These calculated values have been blurred a little, so none is exact

According to approximate HSE06, the complex formed by an Y-on-Hf substitution and a missing O atom (Y(Hf)–v(O)) in HfZrO₄ (hafnium zirconium oxide) in Pc, no. 7 (ordered alloy) has a pair binding energy (neutral defects, positive means attraction) of 3.41 eV.
At the approximate r2SCAN level, Pd diffusing interstitially in ZrO₂ (zirconium oxide) in P2₁/c, no. 14 (monoclinic, q=+2) shows an energy barrier for migration within the (1 0 0) plane of 3.42 eV.
At the approximate HSE06 level, the complex formed by a C-on-Si substitution and a missing Ge atom (C(Si)–v(Ge)) in zinc-blende SiGe (ordered alloy) (remark: C_Si–v_Ge(0) can rearrange into a lower defect; C_Si–v_Ge(-1) can rearrange into a lower defect) shows an ε(0/1-) − E_v of 0.87 eV.
According to approximate HSE06, the complex formed by a F-on-O substitution and interstitial H (F(O)–Hᵢ) in bixbyite In₂O₃ in Ia3̄, no. 206 has a pair binding energy (E_F = E_v + E_g/2, positive means attraction) of -0.13 eV.
At the approximate HSE06 level, the complex formed by a F-on-O substitution and the O self-interstitial (F(O)–Oᵢ) in hexagonal La₂O₃ (remark: F_O–O_i(-1) has rearranged away from the named sites; the host may rearrange around F_O–O_i(-3)) shows an E_c − ε(1-/3-) of -0.03 eV.
At the approximate HSE06 level, the complex formed by Ga on the As site and a Si-on-As substitution (Ga(As)–Si(As)) in GaAs (gallium arsenide) shows a pair binding energy (Ga(As)[1+] + Si(As)[1-] ⇌ (Ga(As)–Si(As))[0], positive means attraction) of 0.9 eV.
According to approximate HSE06, Al on Si's site next to interstitial Cr in diamond cubic Si in Fd-3m has a pair binding energy (neutral defects, positive means attraction) of 1.81 eV.
At the approximate r2SCAN level, Li diffusing interstitially in InP (indium phosphide) (q=+1) shows a migration barrier for 3D diffusion of 0.72 eV.
According to approximate HSE06, Ga on Zn's site next to a vacancy of Zn in wurtzite ZnO in P63mc has an ε(1+/0) − E_v of 0.73 eV.
At the approximate HSE06 level, the complex formed by a B-on-Si substitution and a P-on-Si substitution (B(Si)–P(Si)) in β-Si₃N₄ in P6₃/m, no. 176 (remark: some electrons of B_Si–P_Si(-4) may be the host's own; B_Si–P_Si(-4) may not be converged) shows an ε(2-/4-) − E_v of 6.49 eV.
At the approximate r2SCAN level, Al-vacancy-assisted migration of Al-site Zr in AlAs (aluminum arsenide) (q=-2) shows a migration barrier for 3D diffusion of 2.15 eV.
At the approximate HSE06 level, the complex formed by a Cl-on-O substitution and a Zr-on-Al substitution (Cl(O)–Zr(Al)) in alpha-Al₂O₃ in R3̄c, no. 167 shows an ε(1+/0) − E_v of 6.27 eV.
According to approximate HSE06, F on O's site next to F on O's site in cubic Sc2O3 in Ia-3 has an ε(1-/2-) − E_v of 6.15 eV.
According to approximate HSE06, the complex formed by a P-on-Si substitution and a missing Si atom (P(Si)–v(Si)) in 4H-SiC (remark: P_Si–v_Si can rearrange into a lower defect; v_Si can rearrange into a lower defect) has a pair binding energy (P(Si)[1+] + v(Si)[2-] ⇌ (P(Si)–v(Si))[1-], positive means attraction) of 1.32 eV.
According to approximate HSE06, the complex formed by an Al-on-Ga substitution and a missing Ga atom (Al(Ga)–v(Ga)) in GaN (gallium nitride) has a pair binding energy (E_F = E_v + E_g/2, positive means attraction) of 0.09 eV.
At the approximate r2SCAN level, Ga diffusing interstitially in ZnS (zinc sulfide) in F4̄3m, no. 216 (zinc-blende, q=+1) shows a migration barrier for 3D diffusion of 0.25 eV.
According to approximate HSE06, an aluminum–nitrogen divacancy (v(Al)–v(N)) in AlN (aluminum nitride) (remark: v_Al can rearrange into a lower defect) has a pair binding energy (v(Al)[1-] + v(N)[1+] ⇌ (v(Al)–v(N))[0], positive means attraction) of 3.01 eV.
At the approximate r2SCAN level, Ta-vacancy-assisted migration of Ta-site Co in TaC (tantalum carbide) in Fm3̄m, no. 225 (rock-salt) (remark: The search reached its limit of time before it had tried every likely hop, so a lower path is likelier than usual; The lowest form has the vacancy as far from the guest as the definition allows, so they may repel, and be kept together only by the definition) shows a migration barrier for 3D diffusion of 4.48 eV.
According to approximate HSE06, Sb on Sn's site next to a vacancy of Sn in rutile SnO2 in P42/mnm (remark: the host may rearrange around Sb_Sn–v_Sn(0); Sb_Sn–v_Sn can rearrange into a lower defect; v_Sn(0) can rearrange into a lower defect; the host may rearrange around v_Sn(0); v_Sn can rearrange into a lower defect) has a pair binding energy (E_F = E_v + E_g/2, positive means attraction) of 0.64 eV.
According to approximate r2SCAN, Fe migration by the interstitial mechanism in CdTe in F-43m (zinc-blende, charge +1, unpaired electrons: 3) (remark: The search reached its limit of time before it had tried every likely hop, so a lower path is likelier than usual) has a migration barrier for 3D diffusion of 0.05 eV.
According to approximate HSE06, the complex formed by a P-on-Si substitution and a Sn-on-Si substitution (P(Si)–Sn(Si)) in alpha-quartz SiO₂ in P3₂21, no. 154 has a pair binding energy (P(Si)[1+] + Sn(Si)[1-] ⇌ (P(Si)–Sn(Si))[0], positive means attraction) of 2.11 eV.
According to approximate HSE06, Bi on Ge's site next to a vacancy of Ge in diamond-cubic Ge in Fd-3m has an ε(2-/3-) − E_v of 0.77 eV.
At the approximate r2SCAN level, Sn diffusing interstitially in GeO₂ in P3₁21, no. 152 (α-quartz, q=+4) (remark: r2SCAN's barrier changed by -0.35 eV from the smaller supercell to the larger, so it may not be converged in the cell's size) shows a [0 0 1] migration barrier of 0.44 eV.
At the approximate HSE06 level, the complex formed by an Al substitutional and a N substitutional (Al(C)–N(C)) in C in Fd3̄m, no. 227 shows an ε(1+/0) − E_v of -0.25 eV.
At the approximate r2SCAN level, As migration by the interstitial mechanism in YOF in R-3m (rhombohedral, charge -1) (remark: The lowest form's or the saddle's largest moves, in the smaller cell and then in HSE06, add up to over 0.8 Å, so HSE06's value is less sure) shows a migration barrier for 3D diffusion of 0.98 eV.
According to approximate HSE06, the complex formed by a missing Ga atom and interstitial H (v(Ga)–Hᵢ) in GaP (gallium phosphide) (remark: v_Ga can rearrange into a lower defect) has a pair binding energy (E_F = E_v + E_g/2, positive means attraction) of 2.87 eV.
According to approximate r2SCAN, Li diffusing interstitially in Y₂O₃ (yttrium oxide) in Ia3̄, no. 206 (bixbyite, q=+1) has a migration barrier for 3D diffusion of 1.09 eV.
According to approximate HSE06, an oxygen divacancy (v(O)–v(O)) in MgO (magnesium oxide) has a pair binding energy (n-type limit, E_F = E_c, positive means attraction) of 0.34 eV.
According to approximate HSE06, a beryllium–oxygen divacancy (v(Be)–v(O)) in wurtzite BeO has an ε(1+/0) − E_v of 1.34 eV.
According to approximate HSE06, the complex formed by interstitial H and interstitial H (Hᵢ–Hᵢ) in CaF₂ (calcium fluoride) in Fm3̄m, no. 225 has a pair binding energy (Hᵢ[1-] + Hᵢ[1+] ⇌ (Hᵢ–Hᵢ)[0], positive means attraction) of 4.17 eV.
At the approximate HSE06 level, the complex formed by a N-on-O substitution and a Sn-on-Ga substitution (N(O)–Sn(Ga)) in InGaZnO₄ (indium gallium zinc oxide) in P2/m, no. 10 (ordered alloy) shows a pair binding energy (N(O)[1-] + Sn(Ga)[1+] ⇌ (N(O)–Sn(Ga))[0], positive means attraction) of 1.05 eV.
According to approximate HSE06, the complex formed by a C-on-B substitution and a missing N atom (C(B)–v(N)) in h-BN in P6₃/mmc, no. 194 (remark: C_B–v_N can rearrange into a lower defect) has a pair binding energy (C(B)[0] + v(N)[0] ⇌ (C(B)–v(N))[0], positive means attraction) of 2.49 eV.